Estimated by a model fitted to DFT

Crystal, Functional, Remark, Ideal work of separation [J m-2]
B2 HoRh(110) with a TiSi2(010) (Fddd) overlayer, ML-r2SCAN+rVV10, -, 3.04
fcc Al(110) with a tetragonal TiAlN2(001) [rock salt (100)] overlayer, ML-r2SCAN+rVV10, -, 1.54
trigonal MgBr2(0001) with a cubic HoTl(111) overlayer, ML-r2SCAN+rVV10, this method failed a lab check: work of separation, 0.46
Fd-3m ZrW2(111) on P42/m La2Pd2O5(110), ML-r2SCAN+rVV10, this method failed a lab check: work of separation, 4.18
bcc Nb(100) with a rhombohedral Y2C(10-14) overlayer, ML-r2SCAN+rVV10, -, 2.51
trigonal SrMg2N2(10-11) with a tetragonal Hf3Ge2(100) overlayer, ML-r2SCAN+rVV10, this method failed a lab check: work of separation, 2.19
Cmcm SrSn(010) on P63/mmc InGaO3(11-20), ML-r2SCAN+rVV10, this method failed a lab check: work of separation, 1.57
Cu3Au(111) in contact with quartz-type GeO2(0001), ML-r2SCAN+rVV10, this method failed a lab check: a work of adhesion's change between two substrates, 0.64
hexagonal Ta5N6(0001) with a CsCl-type NdCd(111) overlayer, ML-r2SCAN+rVV10, -, 3.45
WC-type MoP(10-11) with a cubic RuAl(111) overlayer, ML-r2SCAN+rVV10, -, 4.25
Pm-3m Ti3AlN(100) on Im-3m Li(110), ML-r2SCAN+rVV10, -, 1.7
tetragonal YPO4(110) with a rhombohedral CaSnF6(11-20) overlayer, ML-r2SCAN+rVV10, -, 1.06